Estimates, from a fitted model

Columns: ML-estimated melting temperature [kelvins]; ML-estimated thermal conductivity [W/(m K)]
Na₂MgSiSe₄: 1101 1.0
zirconium(IV) bromide (ZrBr₄): 593 0.9
Ba0.04Fe0.96 (Im-3m): 1610 26
MgP₂Na₂PbO₈: 1278 1.9
Sc₂.₉Ni₁.₁: 1206 2.2
In₅Ag₇Sb₂S₁₆: 989 0.41
FeI3: 619 1.1
SrS6: 645 1.4